Surrogate-model predictions

crystal, functional, remark, result
Pm-3m Pd3Sn (111) with a Fm-3m Al (110) overlayer, estimated r2SCAN+rVV10, -, work of separation (WoS) 2.78 J/m^2
R-3 TiNb3O6 (10-11) with a P6_3/mmc ZrNi3 (10-10) overlayer, estimated r2SCAN+rVV10, this method failed a lab check: work of separation, work of separation (WoS) 1.67 J/m^2
I4_1md TaAs (103) with a Cmcm Pd3Te2 (110) overlayer, estimated r2SCAN+rVV10, -, work of separation (WoS) 1.65 J/m^2
Ce(111) on Mo2N(101) (anti-anatase structure), estimated r2SCAN+rVV10, "this method has passed no lab check, and failed one on pairs that react", interfacial cleavage energy 3.71 J/m^2
Pm-3n V3Sb (100) with a Pm-3m TiIr3 (100) overlayer, estimated r2SCAN+rVV10, -, work of separation (WoS) 5.13 J/m^2
F-43m AlP (110) with a Pbcn Mo2C (010) overlayer, estimated r2SCAN+rVV10, this method failed a lab check: work of separation, work of separation (WoS) 2.82 J/m^2
P4/mbm Nb3Si2 (100) with an I4/mmm Pa (101) overlayer, estimated r2SCAN+rVV10, -, work of separation (WoS) 4 J/m^2
Fd-3m Si(110) on Fm-3m PbSe(110), estimated r2SCAN+rVV10, -, work of separation (WoS) 1.13 J/m^2